Within ML-r2SCAN meta-GGA, Mn2NiSn3(100) surface in Cmmm is found to have a work function of 4.37 eV.
Within an ML model of a dielectric-dependent hybrid+SOC, the interface of SrZr0.25Ti0.75O3 with YAl0.5Sc0.5O3 on YInO3(001) (remark: this method failed a lab check) is found to have a band offset VBM(SrZr0.25Ti0.75O3) − VBM(YAl0.5Sc0.5O3) of 0.13 eV.
Within ML-r2SCAN+rVV10, La2Tm6CP6(110) surface in Fm-3m is found to have a work function of 3.31 eV.
Within ML-r2SCAN+rVV10, RbLaO2(10-14) covered by Al(100) (remark: this method failed a lab check) is found to have a work of separation of 0.91 J/m^2.
Ag2NiScF7 in Imm2 was studied in ML-r2SCAN+U (remark: without LO-TO splitting), where its maximum zone-center phonon frequency (no LO-TO splitting) equals 554 cm-1.
Within ML-r2SCAN+rVV10, C11H12O4 in Cc is found to have an E_f of -0.29 eV/atom.
BaPd2In3 in Cmcm was studied in ML-r2SCAN meta-GGA, where its ωp equals 3.40 eV.
The (100) surface of LiMgH3 in Pnma was studied in ML-r2SCAN meta-GGA, where its surface energy equals 0.59 J/m^2.